Estimated by a model fitted to DFT

Compound, Space group, System, Method, Remark, Result
cubic BAs, F-43m, P on As's site next to interstitial Cl, surrogate HSE06, -, binding energy Eb for neutral defects (energy cost of separating the pair) 0.53 eV
tetragonal zirconia, -, "Ag_i diffusion, charge state +2", surrogate HSE06, -, migration barrier 1.95 eV
zinc-blende gallium arsenide, -, C replacing As complexed with Li replacing Ga, ML-estimated HSE06, -, binding energy Eb for (C_As–Li_Ga) (q = -2) formed from C_As (q = -1) + Li_Ga (q = -1) (energy cost of separating the pair) -0.14 eV
monoclinic HZO (HfZrO4), Pc, "Al replacing Zr complexed with a Na interstitial, ordered alloy phase", ML-HSE06, -, binding energy Eb for neutral defects (energy cost of separating the pair) 5.18 eV
rutile germanium dioxide, P42/mnm, As replacing O complexed with Mn replacing Ge, ML-predicted HSE06, shallow levels aren't counted, transition level (5+/4+) below Ec 3.43 eV
anatase titanium dioxide, -, Lu replacing Ti complexed with Mg replacing Ti, estimated HSE06, -, binding energy Eb for Fermi level in the middle of the gap (energy cost of separating the pair) -0.2 eV
sapphire (alumina), -, Ge replacing Al complexed with Nb replacing Al, ML-estimated HSE06, shallow levels aren't counted, transition level (3-/4-) above Ev 8.07 eV
orthorhombic hafnium oxide (HfO2), Pca21, Co interstitial complexed with a Na interstitial, estimated HSE06, -, binding energy Eb for neutral defects (energy cost of separating the pair) 1.05 eV
hexagonal La2O3, P-3m1, vacancy of O next to interstitial Ni, ML-predicted HSE06, shallow levels aren't counted, transition level (0/2-) above Ev 4.78 eV
α-quartz SiO2, P3221, P on Si's site next to interstitial Na, surrogate HSE06, -, binding energy Eb for (P_Si–Na_i) (q = 0) formed from P_Si (q = -1) + Na_i (q = +1) (energy cost of separating the pair) 1.98 eV
zinc-blende gallium phosphide, -, Ba replacing Ga complexed with Te replacing P, estimated HSE06, -, binding energy Eb for (Ba_Ga–Te_P) (q = +1) formed from Ba_Ga (q = 0) + Te_P (q = +1) (energy cost of separating the pair) 0.23 eV
cubic scandium oxide, -, S replacing O complexed with W replacing Sc, estimated HSE06, shallow levels aren't counted, transition level (5+/3+) below Ec 4.61 eV
wurtzite GaN, P63mc, Fe on Ga's site next to W on Ga's site, estimated HSE06, -, binding energy Eb for (Fe_Ga–W_Ga) (q = +1) formed from Fe_Ga (q = 0) + W_Ga (q = +1) (energy cost of separating the pair) 0.38 eV
gallium antimonide-I, -, Re replacing Ga complexed with Si replacing Sb, estimated HSE06, -, binding energy Eb for (Re_Ga–Si_Sb) (q = -1) formed from Re_Ga (q = 0) + Si_Sb (q = -1) (energy cost of separating the pair) 0.1 eV
rutile SnO2, P42/mnm, Mn on Sn's site next to S on O's site, ML-predicted HSE06, shallow levels aren't counted, triple donor level (3+/2+) above Ev 1.18 eV
bixbyite indium oxide, -, S replacing O complexed with a H interstitial, ML-HSE06, shallow levels aren't counted, transition level (7+/5+) below Ec 2.22 eV
InGaZnO4, P2/m, "vanadium migration by the interstitial mechanism, ordered crystalline, charge +3", ML-predicted r2SCAN, -, migration barrier 1.16 eV
cubic carbon (C), Fd-3m, substitutional Ag impurity complexed with a substitutional As impurity, surrogate HSE06, -, binding energy Eb for (Ag_C–As_C) (q = -2) formed from Ag_C (q = -3) + As_C (q = +1) (energy cost of separating the pair) 3.24 eV
3C-SiC, F-43m, interstitial Co next to interstitial H, surrogate HSE06, -, binding energy Eb for (Co_i–H_i) (q = +2) formed from Co_i (q = +1) + H_i (q = +1) (energy cost of separating the pair) 0 eV
sinoite (disilicon dinitride oxide), -, As replacing Si complexed with a Fe interstitial, ML-HSE06, shallow levels aren't counted, double acceptor level (-/2-) above Ev 5.99 eV
zinc-blende aluminum arsenide, -, "W_i diffusion, charge state +1", estimated r2SCAN, -, migration barrier 1.64 eV
orthorhombic yttrium fluoride, -, "Se_i diffusion, charge state 0", ML-predicted r2SCAN, -, migration barrier 0.63 eV
zinc-blende ZnSe, -, "diffusion of Zn-site Mo via Zn vacancies, charge state -1", ML-estimated r2SCAN, -, migration barrier 1.73 eV
cubic magnesium oxide (MgO), Fm-3m, C replacing Mg complexed with a Cl interstitial, surrogate HSE06, -, binding energy Eb for Fermi level in the middle of the gap (energy cost of separating the pair) 2.35 eV